Output of a DFT surrogate

| Compound | Theory | Remark | Hole barrier from the first layer into the second layer [eV] |
|---|---|---|---|
| In0.1875Al0.625Ga0.1875As/Ge on GaAs0.25P0.75(110) | ML-HSE06+SOC | this method failed a lab check | -0.88 |
| Al0.75Ga0.25As0.1875Sb0.8125/AlAsSb (87.5% Sb) heterojunction, (001) orientation, at the in-plane lattice constant of In0.8125Al0.1875As | ML-HSE06+SOC | this method failed a lab check | 0.06 |
| In0.8125Ga0.1875As0.6875P0.3125/AlAs heterojunction, (001) orientation, at the in-plane lattice constant of In0.375Ga0.625As | ML-HSE06+SOC | this method failed a lab check | 0.42 |
| Si0.6875Ge0.3125/In0.125Al0.75Ga0.125As0.625P0.375 on InAs(001) | ML-HSE06+SOC | this method failed a lab check | 0.56 |
| MgSe/InAs heterojunction, (110) orientation, at the in-plane lattice constant of InAs | ML-HSE06+SOC | this method failed a lab check | -1.75 |
| Hg0.5Zn0.5S0.3125Te0.6875/HgMgSe (68.75% Hg) heterojunction, (001) orientation, at the in-plane lattice constant of GaSb | ML-HSE06+SOC | this method failed a lab check | 0.50 |
| In0.1875Al0.75Ga0.0625As/In0.4375Al0.5625As on GaAs(001) | ML-HSE06+SOC | this method failed a lab check | -0.18 |
| AlAsSb (75% Sb)/In0.1875Al0.1875Ga0.625As0.125Sb0.875 heterojunction, (110) orientation, at the in-plane lattice constant of InAs | ML-HSE06+SOC | this method failed a lab check | -0.47 |
| GaAs0.5625Sb0.4375/Zn0.875Cd0.125S0.5Te0.5 on In0.125Ga0.875As(110) | ML-HSE06+SOC | this method failed a lab check | 1.00 |
| In0.125Ga0.875As0.3125Sb0.6875/In0.3125Al0.25Ga0.4375As on In0.25Al0.75As(001) | ML-HSE06+SOC | this method failed a lab check | 0.89 |
| AlGaP (75% Al)/InAsP (43.75% P) heterojunction, (001) orientation, at the in-plane lattice constant of In0.5Al0.5P | ML-HSE06+SOC | this method failed a lab check | -0.78 |
| SiSn (3.125% Sn)/SiGe (50% Ge) heterojunction, (001) orientation, at the in-plane lattice constant of Si0.75Ge0.25 | ML-HSE06+SOC | this method failed a lab check | -0.35 |